Q: What does ML-DFT (r2SCAN) give for the (001) facet of monoclinic ordered MnGe0.5Si0.5 (space group P21)?
A: The workfunction is 4.2 eV.

Task: estimate the ML-r²SCAN+rVV10 result for Mg2Al2Te2S3 (space group P-3m1) (remark: without LO-TO splitting).
Answer: maximum zone-center phonon frequency (no LO-TO splitting) 568 cm^-1